Estimates, from a fitted model

# ML-estimated Debye temperature θ_D [kelvin]; ML-estimated compression modulus [gigapascals]; ML-estimated Vickers hardness [GPa]
Ba1 Ni2 Sb2: 207 56 3.12
Pb1 Rh1 Y2: 201 78 2.65
SrCu$_{2}$Sb$_{0.86}$As$_{1.14}$: 231 64 2.62
Rb3Ir2O6: 261 85 4.92
Cl0.1Sb0.9: 173 34.2 0.92
Au1 Bi2 Cu2 O4 Se2: 205 69 2.19
La4 P2 Sn1: 232 67 3.49
ZrAs$_{1.2}$Nd$_{0.2}$Se$_{0.5}$: 317 101 5.3
SrCr2P2: 345 71 4.86
W$_{0.8}$Yb$_{0.2}$: 266 225 7.3
Al$_{0.05}$Ge$_{0.95}$Rh$_{1.08}$: 347 175 7.3
Al1.66Co0.34: 517 110 5.9
Mn$_{0.9}$Ba$_{0.1}$As$_{0.968}$: 300 52 4.06
Ca3 Ge3 In2 O12: 509 135 9.2
Ag4 Dy1 Mg1 Sb3: 189 64 1.93
Ta$_{0.97}$Nb$_{0.03}$: 254 198 1.16
Ba5Hf2NiSbF17: 271 55 3.38
As12 Be4 Ce1 (Im$\bar{3}$, no. 204): 348 73 6.2
Ca1 N2 Sr2: 321 64 3.52
Au1 Nb1 V2: 298 193 5.4
B2 C1 Sc2 Yb1: 475 131 9.9
Ca1 F3 Li1: 548 75 1.56
Au1 Pr1 Si1: 258 98 3.99
Fe4 K2 O7: 418 91 4.71
VGe2: 492 135 7.1
Ge1 Li8 S6: 423 38.9 2.52
Nb1 P2: 601 181 11.4
Sn3 Zr1: 262 81 1.91
VFe$_{0.931}$Ni$_{0.019}$Sb: 346 116 5.3
K1 Tb2: 134 16.1 0.58
Zr0.4Nd0.6Ni2Ga: 309 117 7.1
C1 Fe3 In1: 408 172 7.1